Surrogate-model predictions

{"compound": "monoclinic HfO2", "system": "complex of Mo on the Hf sublattice and S occupying one O site at nearest-neighbour separation", "method": "ML-predicted HSE06", "remark": "shallow levels aren't counted", "0/-1 thermodynamic level (from VBM) [eV]": 4.29}
{"compound": "4H-SiC", "space_group": "P63mc", "system": "Ga on C's site next to Ge on Si's site", "method": "ML-predicted HSE06", "remark": "shallow levels aren't counted", "transition level above valence band (+1/0) [eV]": 0.63}
{"compound": "alpha-Al2O3", "system": "Fe at a site normally held by Al with an extra O atom between lattice sites as its nearest neighbour", "method": "surrogate HSE06", "remark": "shallow levels aren't counted", "+1/0 level, VBM-referenced [eV]": 1.38}
{"compound": "HfZrO4", "space_group": "Pc", "system": "1NN complex of an empty Hf lattice site with one In atom in place of a host Hf atom, an ordered alloy", "method": "ML-HSE06", "remark": "shallow levels aren't counted", "-1/-2 level, VBM-referenced [eV]": 1.85}